Estimates, from a fitted model

Table. ML-estimated Debye temperature [K].
C1 Co3 Yb1 (space group Pm$\bar{3}$m, No. 221), 353
Al2 La1 Ru2, 288
Bi1 Br10 Ti3, 134
Sr$_{2}$Cu$_{0.98}$Ni$_{0.02}$O$_{3}$, 439
O2 Pr2 Sb1, 249
In5Pd, 186
La2 Ni2 O4 Se2 Y1, 289
As12 Ir4 La1, 326